formula; space group; system; theory; remark; result
a-Zr0.67Si0.33O2; -; -; ML-r2SCAN; a learned potential made the glass; dielectric constant κ (static) 15.0
AsCsS2; C2, No. 5; -; ML-r2SCAN+rVV10; -; ΔE_f -0.77 eV/atom
elemental bismuth-II; -; dilute-limit Rh incorporation; ML-r2SCAN+rVV10; -; E_sol relative to the pure solute element 0.68 eV
In0.5Ga0.5P/In0.375Al0.625P on InP(001); -; -; ML-HSE06+SOC; this method failed a lab check; conduction band step from In0.5Ga0.5P to In0.375Al0.625P 0.06 eV
F4MgOTi; Pbcn, No. 60; -; ML-HSE06; -; ion-clamped dielectric constant 2.54
Ti10Fe5N3O2; P21/m; (100) surface; ML-r2SCAN+rVV10; -; surface energy σ 2.41 J/m²
OPbSnTa6Y; R-3m, No. 166; (11-20) face; ML-r2SCAN; -; electron work function 3.78 eV
4H-SiC(0001)/LaZn4 interface; -; -; ML-r2SCAN; -; interfacial energy γ 1.73 J/m²
K2Se2O7; P1; (010) surface; ML-r2SCAN; -; surface energy σ 0.18 J/m²
AsCaCsS4; P21/m, No. 11; -; ML-r2SCAN+rVV10; -; shear elastic modulus 10.3 GPa
In3Sc2Se6Y; C2/m, No. 12; fluorine-for-selenium substitution (FSe); ML-DD-RSH-CAM; further charges may be stable; E(0/-) - E_VBM 0.61 eV
CH6CaN2O10Re2; P-1; -; ML-r2SCAN+rVV10; -; compression modulus 26.0 GPa
CsF8K2LiOs; P1, No. 1; -; ML-r2SCAN; -; ΔE_f -2.68 eV/atom
a-Y0.5Ti0.28Zr0.22O1.75; -; -; ML-r2SCAN+rVV10; a learned potential made the glass; energy of formation from the elements -3.70 eV/atom
Au2CLa6N; P21/c, No. 14; (0 1 1) face; ML-r2SCAN; -; E_ads(Cl) from r2SCAN -3.29 eV
ordered Y3SiSe1.5S0.5; C2/m, No. 12; -; ML-PBEsol; -; bulk resistivity at room temperature 20.4 micro-ohm cm
interface between Ti0.8La0.2O1.38N0.35 and AlGaAs2; -; -; ML-r2SCAN with hybrid band edges; "a learned potential made the glass; this method failed a lab check"; conduction band step from AlGaAs2 to Ti0.8La0.2O1.38N0.35 -0.08 eV
β-Al0.25In0.25Ga1.5O3/β-AlGa0.75In0.25O3 heterojunction on a (010) β-Al0.25Ga1.75O3 substrate; -; -; an ML model of a dielectric-dependent hybrid+SOC; this method failed a lab check; conduction band step from β-Al0.25In0.25Ga1.5O3 to β-AlIn0.25Ga0.75O3 0.64 eV
a-La0.38Si0.35Y0.23Ti0.04O1.695; -; -; ML-r2SCAN; a learned potential made the glass; estimated energy gap including band tails 4.03 eV
Ga3V; I4/mmm, No. 139; (1 0 1) face; ML-r2SCAN; -; electron work function 4.45 eV
Ga2Ni2O5; Cmcm, No. 63; -; ML-r2SCAN+U; -; effective mass of holes 2.99 m0
LuZn; Pm-3m, No. 221; -; ML-r2SCAN; -; bulk resistivity at room temperature 20.4 micro-ohm cm
Al(001) on top of SrO(001); -; -; ML-r2SCAN+rVV10; this method failed a lab check; reversible work per unit area to separate the interface into two free surfaces 0.97 J/m²
wadeite (K2O9Si3Zr); -; vanadium-for-zirconium substitution; ML-DD-RSH-CAM; further charges may be stable; E(+/0) - E_VBM 2.34 eV
CaO6Sr5; C2/m, No. 12; calculated at 300 K; ML-r2SCAN; -; lattice thermal conductivity without isotope scattering 6.4 W/m·K
Cu2Se; P43212; interstitial H; ML-HSE06; further charges may be stable; E(0/-) - E_VBM 0.87 eV
ordered Hf0.5Zr0.5NBr; Pmm2, No. 25; -; ML-r2SCAN+rVV10; -; ΔE_f -1.92 eV/atom
Ibam Ba2ZnAs2(010) on Pnma CaSnO3(100); -; -; ML-r2SCAN+rVV10 with HSE06 band edges; -; valence band step from CaSnO3 to Ba2ZnAs2 3.50 eV
LiScVP3O12; I41/a; -; ML-r2SCAN+U; without LO-TO splitting; highest Γ-point phonon frequency 1202 cm-1
amorphous Y0.7Zr0.3O1.65 on monolayer MoSe2; -; -; ML-r2SCAN with hybrid band edges; "a learned potential made the glass; this method failed a lab check"; conduction band step from MoSe2 to Y0.7Zr0.3O1.65 2.81 eV
TaPd2 on AlGaSb2(110); -; -; ML-r2SCAN; -; interfacial energy γ 0.18 J/m²
Nb14PtV; P4/mmm, No. 123; (1 0 1) face; ML-r2SCAN; -; electron work function 3.78 eV